At the ML-r2SCAN+rVV10 level, Na6OTe2 (P-3m1) (remark: without LO-TO splitting) shows a highest phonon wavenumber at q = 0 (without LO–TO splitting) of 389 cm⁻¹.